To the reader: each result here is what a machine-learned model estimates the named functional would give, not a calculation or measurement. Some random noise has been added.

With ML-estimated r2SCAN, the relaxed work of separation for TiN(001) on WC-ended W2C(110) (ζ-Fe2N structure) with H at 0.11 monolayer coverage where the two meet (remark: not checked against measurements) is about 1.9 J/m².
Note that the ML-estimated r2SCAN relaxed separation work (lower of the values for leaving the impurity on the film or on the substrate) for a layer of TiN(001) on a substrate of rhombohedral perovskite-type LaAlO3(11-20) with an amount of F equivalent to 1/4 ML sandwiched between them (remark: not checked against measurements) is 1.5 J/m².
Question: For an interface holding F at an areal density of 8.2 nm^-2 between RuAl(110) and NaCl(110) (rock salt structure) (remark: not checked against measurements), what is the work of separation in ML-estimated r2SCAN? Answer: about 0.0 J/m2.
Note on Cu(111) deposited over 1.9 atoms/nm² of O on BaO-ended cubic perovskite-type BaZrO3(001) (remark: this method failed a lab check: a work of adhesion's change between two substrates): relaxed film-substrate work of separation with ML-estimated r2SCAN+rVV10 is 0.9 J/m².
In ML-estimated r2SCAN, the relaxed adhesion energy (work per area to split the interface, minimized over which surface keeps the impurity) associated with the Ir(111)-on-tetragonal zirconia-type HfO2(101) interface carrying B at a dose of 1.1e15 cm^-2 (remark: not checked against measurements) is 2.3 J/m2.
With ML-estimated r2SCAN, the relaxed interfacial work of separation for the Au(111)-on-OsO2(110) (rutile structure) interface carrying 6.4e14 S atoms per square centimetre (remark: not checked against measurements) is 0.17 J/m2.
For the film-substrate work of separation (including relaxation, with the impurity remaining on the surface where it is more stable) of Cd(0001)/Al2O3(100) (β-gallia structure) with 4.1 atoms/nm² of O between film and substrate (remark: this method failed a lab check: a work of adhesion's change between two substrates), ML-estimated r2SCAN+rVV10 yields about 1.0 J/m².
What does ML-estimated r2SCAN+rVV10 give for the work of adhesion (energy per area to part the interface into relaxed surfaces, leaving the impurity where the energy is lower) of the In(101)/aluminium diboride-type ScB2(10-11) boundary decorated with 2.4 atoms/nm² of S (remark: this method has passed no lab check, and failed one on pairs that react)? 1.3 J/m2.
For the Pb(001)-on-RhSi(110) (FeSi structure) interface carrying 3.2e14 atoms/cm² of P (remark: not checked against measurements), the ML-estimated r2SCAN interfacial work of separation (both surfaces relaxed, impurity retained by the one that binds it more strongly) is about 0.50 J/m2.
